Learned estimates of DFT results for materials that may not exist (not calculations).

With ML-HSE, we obtain for CsAu2Bi2 [I4/mmm] a predicted band gap of 0.00 eV.